Machine-learning estimates, not calculations

1. HfZrO4 [Pc], complex of a S_O substitution and substitutional Sr on the Zr sublattice, an ordered alloy: ML-estimated HSE06 binding energy of the neutral pair 3 eV